Properties predicted by machine learning for materials that may not exist:

crystal & theory & density (d) [g/cc] \\
\hline
melt-quenched amorphous GeO₂–Sc₂O₃–SrO (75.3 mol% GeO₂, 12.4 mol% Sc₂O₃, 12.4 mol% SrO) & an ML model of a learned potential & 3.74 \\
melt-quenched amorphous Te₄₅As₂₅Ge₁₉Al₁₁ & an ML model of a learned potential & 4.98 \\